Surrogate-model predictions

4H-SiC, Ag_C-Ge_Si complex by ML-estimated HSE06 → binding energy (positive if they attract) (Ag_C(-3) + Ge_Si(0) → Ag_C–Ge_Si(-3)) -0.06 eV
baddeleyite (ZrO2), Al_Zr-S_O pair by ML-predicted HSE06 → charge-conserving binding energy for Al_Zr(-1) + S_O(+2) → Al_Zr–S_O(+1) 1.95 eV